These calculated values have been blurred a little, so none is exact.

What does approximate r2SCAN+rVV10 with HSE06 band edges give for the VBM of LuVO4 relative to La2O3 of I41/amd LuVO4(100) on P-3m1 La2O3(01-11)? about -2.1 eV.
Approximate hybrid DFT (HSE06) puts the transition level (+2/0) below E_c for the V_O–Al_Ga pair in beta-Ga2O3 (remark: Al_Ga–v_O(+2) has rearranged away from the named sites) at 1.63 eV.
For reference, the approximate DFT (r2SCAN) migration barrier along [0 0 1] for interstitial chlorine diffusion in rutile SnO2 (singly positive) is about 0.01 eV.
System: the H_i–Sc_Mg pair in MgO; functional: approximate hybrid DFT (HSE06); binding energy of the complex ((Sc_Mg–H_i)^{+2} formed from Sc_Mg^{+1} + H_i^{+1}, positive means attraction): -0.44 eV.
Evaluating the donor level (+1/0) above E_v for the Si_Hf–Al_Hf pair in monoclinic HfO2 (P21/c) (remark: the host may rearrange around Al_Hf–Si_Hf(+1)) with approximate hybrid DFT (HSE06) gives about 0.99 eV.
In the approximate HSE06 with spin–orbit coupling description of the junction between InAs and Al0.6875Ga0.3125P0.1875Sb0.8125 on InAs(001), the VBM of InAs relative to Al0.6875Ga0.3125P0.1875Sb0.8125 is -0.08 eV.
The E_F − E_v at the interface obtained with approximate r2SCAN+rVV10 with HSE06 band edges for P63/mmc Os(0001) on R-3m GeSb2Te4(0001) (remark: this method failed a lab check: a barrier's change between two metals on one substrate) is about 0.33 eV.
The E_b (solute–vacancy, positive = attractive) for Sn migration by the vacancy mechanism in W (Im-3m, bcc, on W's site, paired with a vacancy of W), according to approximate DFT (r2SCAN), is 0.9 eV.
For In substituting for Al or Ga at the Al0.5Ga0.5As/GaAs(001) interface (areal density 1.56 × 10¹⁴ cm⁻²), the E(solute at interface) − E(solute in bulk GaAs) expected from approximate hybrid DFT (HSE06) is -0.05 eV.
Here the transition level (+1/−1) above E_v for Si on Ge's site next to interstitial H in diamond-cubic Ge (Fd-3m) is given by approximate DFT (r2SCAN) as 0.0 eV.
Method: approximate DFT (r2SCAN); property: Gibbs energy of GB segregation; structure: Y in Rh at 850 K; value: about -1.23 eV.
The E_b (solute–vacancy, positive = attractive) obtained with approximate DFT (r2SCAN) for V_Cu-mediated Mg_Cu diffusion in Cu is about 0.2 eV.
